Surrogate-model predictions

CoGe(001) on CuAlTe2(103) by estimated r2SCAN+rVV10 (remark: this method failed a lab check: work of separation) -> ideal work of separation (W_sep) 2.07 J/m²
PmPo(100) on Mg2PN3(100) by estimated r2SCAN+rVV10 (remark: this method failed a lab check: work of separation) -> ideal work of separation (W_sep) 0.74 J/m²
Zr2Ni(211) on Bi(01-12) by estimated r2SCAN+rVV10 -> ideal work of separation (W_sep) 2.48 J/m²
WC(11-20) on NiSi2(111) by estimated r2SCAN+rVV10 -> ideal work of separation (W_sep) 3.26 J/m²
PbTe(110) on Cu2CdSnTe4(101) by estimated r2SCAN+rVV10 -> ideal work of separation (W_sep) 0.59 J/m²
Fm-3m Ar(111) on R-3 In6WO12(0001) by estimated r2SCAN+rVV10 -> ideal work of separation (W_sep) 0.16 J/m²
PdCoO2(01-12) on Ta2C(0001) by estimated r2SCAN+rVV10 -> ideal work of separation (W_sep) 4.16 J/m²
Pca21 PtGeSe(100) on Pa-3 PtAs2(100) by estimated r2SCAN+rVV10 -> ideal work of separation (W_sep) 2.14 J/m²
Nb(100) on LaBO3(101) by estimated r2SCAN+rVV10 (remark: this method failed a lab check: work of separation) -> ideal work of separation (W_sep) 1.33 J/m²
PdGe(011) on BiOF(001) by estimated r2SCAN+rVV10 (remark: this method failed a lab check: work of separation) -> ideal work of separation (W_sep) 0.45 J/m²
P63/mmc NiSb(10-10) on Pnma Ca2Sn(001) by estimated r2SCAN+rVV10 (remark: this method failed a lab check: work of separation) -> ideal work of separation (W_sep) 1.45 J/m²
YSi(111) on ZnSb2O6(101) by estimated r2SCAN+rVV10 (remark: this method failed a lab check: work of separation) -> ideal work of separation (W_sep) 3.12 J/m²
R-3m Bi2GeTe4(0001) on R-3c NaNO3(0001) by estimated r2SCAN+rVV10 -> ideal work of separation (W_sep) 0.16 J/m²
monoclinic HfO2(10-1) on BaAu2O4(110) by estimated r2SCAN+rVV10 -> ideal work of separation (W_sep) 1.39 J/m²
Pm-3m TmMg(110) on Fm-3m ZrB12(100) by estimated r2SCAN+rVV10 -> ideal work of separation (W_sep) 3.69 J/m²
Fm-3m BaF2(110) on I-42d AgInSe2(110) by estimated r2SCAN+rVV10 -> ideal work of separation (W_sep) 0.59 J/m²
P63/mmc Hf(0001) on Fm-3m KF(100) by estimated r2SCAN+rVV10 (remark: this method failed a lab check: work of separation) -> ideal work of separation (W_sep) 0.72 J/m²
P42/mcm AgTaF6(001) on R-3m BaGeF6(10-10) by estimated r2SCAN+rVV10 -> ideal work of separation (W_sep) 0.32 J/m²
Nb5Ge3(101) on LaNbO4(010) by estimated r2SCAN+rVV10 (remark: this method failed a lab check: work of separation) -> ideal work of separation (W_sep) 1.68 J/m²
P4/mmm BaNb4O6(001) on P-3m1 ZrTe2(0001) by estimated r2SCAN+rVV10 -> ideal work of separation (W_sep) 0.9 J/m²
TmAu(100) on Sn(100) by estimated r2SCAN+rVV10 -> ideal work of separation (W_sep) 2.34 J/m²
Ti3AlN(111) on Na(100) by estimated r2SCAN+rVV10 -> ideal work of separation (W_sep) 1.08 J/m²
HoRh(110) on TmAu(111) by estimated r2SCAN+rVV10 -> ideal work of separation (W_sep) 2.46 J/m²
Fm-3m Ir(111) on R-3 CaPtF6(01-12) by estimated r2SCAN+rVV10 (remark: this method failed a lab check: work of separation) -> ideal work of separation (W_sep) 0.81 J/m²